Estimates, from a fitted model

Columns: ML-estimated enthalpy of formation [eV/atom]; ML-estimated thermal conductivity λ [W/(m K)]; ML-estimated thermal expansion coefficient α [10⁻⁶/K]
CuGa3 (Im-3, cubic) = -0.08 51 18
Mn2Se = -0.42 4.14 21
TaGe = -0.33 13.1 9
Nd6Mg23 = -0.11 19.7 18
CsO1.27S0.6 = -1.84 0.81 30
CaAu = -0.73 58 23
Sr5Al3 = -0.20 1.11 22
Ga2Os = -0.25 7.7 11
K4CaWO6 = -2.36 1.41 21
V2FeC = -0.36 24.1 9
RbB3 = -0.06 12.5 16
Ca4Mg2Ge3 = -0.65 2.14 16
Te0.99Zr0.01N0.97O0.01 = 0.60 3.21 25
Ta0.4Nb0.6O0.87 = -2.16 21.3 6.3
Mn3Ni = -0.14 17.2 15
CdI3K = -1.10 0.404 31